These calculated values have been blurred a little, so none is exact

Task: estimate the approximate r2SCAN result for In substituting Zn and migrating via a Zn vacancy in the -1 charge state in ZnTe (zinc-blende).
Answer: migration barrier (in all three dimensions) 1.51 eV

Task: estimate the approximate r2SCAN result for Mg_Ni with a neighbouring V_Ni in fcc Ni.
Answer: kinetic barrier to long-range diffusion (in all three dimensions) 1.59 eV